Surrogate-model predictions for known or invented materials (not calculations)

Formula & Symmetry & Case & Functional & Remark & Result \\
\hline
Hf$_{21.4}$Sc$_{14.3}$O$_{64.3}$ glass & - & - & ML-r²SCAN & a learned potential made the glass & static k value 19.9 \\
KLiMg$_2$Ga$_2$F$_{12}$ & P-1 & - & ML-r²SCAN & - & estimated band gap 7.02 eV \\
K$_2$S$_2$ & Pbam & - & ML-r2SCAN+rVV10 & - & E$_f$ -1.11 eV atom⁻¹ \\
Hf$_2$ZrIr$_9$ & P4/mmm & - & ML-r²SCAN & - & modulus of rigidity 171 GPa \\
RhPdTe$_2$ & P-3m1 & - & ML-r²SCAN & - & ħω_p 5.14 eV \\
TiN(100)/1L-WSSe (S side down) junction & - & - & ML-r2SCAN+rVV10 with HSE06 band edges & this method failed a lab check & Φ$_{Bn}$ 0.13 eV \\
In & R-3m & vanadium dissolved at low concentration & ML-r2SCAN+rVV10 & - & solution enthalpy referenced to the pure solute element 1.03 eV \\
CoTl/a-Al$_2$O$_3$ interface & - & - & ML-r²SCAN & a learned potential made the glass; this method failed a lab check & effective work function 3.91 eV \\
La$_{27.6}$Zn$_{10.8}$Sr$_{4.7}$O$_{56.9}$ glass & - & - & ML-r²SCAN & a learned potential made the glass & static k value 22.3 \\
CaIrCu & Imma & - & ML-r²SCAN & - & ħω_p 4.01 eV \\
HfSb2As3H2O12 & Cc & H vacancy & ML-HSE06 & further charges may be stable & charge-state transition level (+1/0) referenced to the VBM 0.71 eV \\
amorphous Si66Al23Y11 oxide & - & - & ML-HSE06 & a learned potential made the glass & estimated E$_g$ (with band tails) 5.88 eV \\
Pb(111) coating on ZnF$_2$(110) (rutile type) & - & - & ML-r2SCAN+rVV10 with HSE06 band edges & - & Φ$_{Bn}$ 0.63 eV \\
LiScS$_2$ & R-3m & - & ML-r2SCAN and r2SCAN+rVV10 & - & ε(0) 18.5 \\
Ge$_3$TeS$_2$ & P3m1 & sulfur-on-germanium antisite defect, at the chemical potential limit most favorable to the defect & ML-r2SCAN+rVV10 with HSE06 band edges & further charges may be stable & midgap formation energy 0.91 eV \\
Ce$_2$Nd$_2$Mg$_3$In$_3$Ru$_8$ & Cmce & (100) face & ML-r²SCAN & - & work function Φ 3.53 eV \\
Ca$_4$As$_2$O & I4/mmm & nitrogen incorporated on the oxygen sublattice, at the chemical potential limit most favorable to the defect & ML-r2SCAN+rVV10 with HSE06 band edges & further charges may be stable & midgap formation energy -0.14 eV \\
bilayer SrTlGaS4 & - & - & ML-r2SCAN+rVV10 & this method failed a lab check & ideal work of separation 0.329 J/m² \\
MgRh$_2$Sb & Fm-3m & (211) face & ML-r2SCAN+rVV10 & - & work function Φ 4.14 eV \\
Zn$_6$P$_3$As & P4$_2$/nmc & - & ML-r²SCAN & - & modulus of rigidity 37.3 GPa \\
Immm Na$_2$PtO$_2$(001)/Cc Cu$_2$SnS$_3$(010) interface & - & - & ML-r2SCAN+rVV10 & this method failed a lab check & work of separation W$_{sep}$ 0.66 J/m² \\
Mn$_2$BiAs$_2$PtO$_{12}$ & Pnnm & - & ML-r2SCAN+rVV10 & - & E$_f$ -1.47 eV atom⁻¹ \\
a-SiO$_2$/a-HfO$_2$ interface with B–Mo oxide interlayer (cation ratio 75:25) & - & - & ML-r²SCAN & a learned potential made the glass; this method failed a lab check; the HfO2 is largely crystalline & V$_{th}$ shift -0.197 V \\
Ti alloyed with B (T = 900 K) & - & - & ML-r²SCAN & - & free energy change per solute atom on segregation from the bulk to grain boundaries -0.33 eV \\